Machine-learning estimates:

Task: estimate the ML-r2SCAN+rVV10 result for double-layer ScAgP₂Se₆ (remark: this method failed a lab check).
Answer: ideal work of separation 0.25 J/m2

Task: estimate the ML-r2SCAN+rVV10 result for PtCr₂Se₅ (#6).
Answer: ΔE_f -0.6 eV/atom